Estimated by a model fitted to DFT

{"compound": "4H-SiC", "space_group": "P63mc", "system": "Ca on C's site next to Ti on Si's site", "method": "surrogate HSE06", "complex binding energy for Ca_{C}⁺ + Ti_{Si}⁰ -> (Ca_{C}-Ti_{Si})⁺ (positive = bound) [eV]": 1.21}
{"compound": "rhombohedral AlLaO3", "system": "La vacancy adjacent to a Fe interstitial defect", "method": "estimated HSE06", "complex binding energy for V_{La}²⁻ + Fe_{i}³⁺ -> (V_{La}-Fe_{i})⁺ (positive = bound) [eV]": 3.94}
{"compound": "zinc-blende GeSi", "system": "B incorporated on the Ge sublattice adjacent to P incorporated on the Ge sublattice, ordered alloy phase", "method": "estimated HSE06", "complex binding energy for B_{Ge}⁻ + P_{Ge}⁺ -> (B_{Ge}-P_{Ge})⁰ (positive = bound) [eV]": 0.2}
{"compound": "MgO", "system": "Zn incorporated on the Mg sublattice adjacent to a Mg vacancy", "method": "estimated HSE06", "complex binding energy for neutral pair from neutral constituents (positive = bound) [eV]": 1.32}
{"compound": "alpha-Al2O3", "space_group": "R-3c", "system": "S on O's site next to Ti on Al's site", "method": "ML-estimated HSE06", "complex binding energy for S_{O}⁰ + Ti_{Al}⁰ -> (S_{O}-Ti_{Al})⁰ (positive = bound) [eV]": 0.26}
{"compound": "diamond cubic Si", "space_group": "Fd-3m", "system": "B on Si's site next to Ga on Si's site", "method": "ML-predicted HSE06", "complex binding energy for B_{Si}⁻ + Ga_{Si}⁻ + 2 h⁺ -> (B_{Si}-Ga_{Si})⁰ (positive = bound) [eV]": 0.2}
{"compound": "β-Ga2O3", "space_group": "C2/m", "system": "P on O's site next to W on Ga's site", "method": "ML-HSE06", "complex binding energy for P_{O}⁴⁺ + W_{Ga}³⁺ -> (P_{O}-W_{Ga})⁷⁺ (positive = bound) [eV]": -2.61}
{"compound": "hexagonal BN", "system": "Se incorporated on the N sublattice adjacent to a H interstitial defect", "method": "estimated HSE06", "complex binding energy for Se_{N}⁺ + H_{i}⁺ -> (Se_{N}-H_{i})²⁺ (positive = bound) [eV]": -0.97}
{"compound": "CdTe", "system": "C incorporated on the Te sublattice adjacent to a Fe interstitial defect", "method": "ML-estimated HSE06", "complex binding energy for C_{Te}⁰ + Fe_{i}²⁺ -> (C_{Te}-Fe_{i})²⁺ (positive = bound) [eV]": 0.99}
{"compound": "HfO2", "space_group": "Pca21", "system": "Al on Hf's site next to a vacancy of Hf", "method": "ML-HSE06", "complex binding energy for neutral pair from neutral constituents (positive = bound) [eV]": 1.16}
{"compound": "AlAs", "system": "Ga incorporated on the As sublattice adjacent to S incorporated on the As sublattice", "method": "ML-HSE06", "complex binding energy for Ga_{As}⁻ + S_{As}⁺ -> (Ga_{As}-S_{As})⁰ (positive = bound) [eV]": 0.52}
{"compound": "GaN", "system": "N vacancy adjacent to a native Ga interstitial", "method": "ML-HSE06", "complex binding energy for neutral pair from neutral constituents (positive = bound) [eV]": 3.39}